{"formula": "SrCdCoF₇", "sg": "Pnma", "case": "300 K", "xc": "ML-r2SCAN+U", "heat capacity weighted anharmonic linewidth percent of frequency": 7.51}
{"formula": "Rb₂GdScPtBr₁₀", "sg": "P-1", "case": "300 K", "xc": "ML-r2SCAN+rVV10", "heat capacity weighted anharmonic linewidth percent of frequency": 6.04}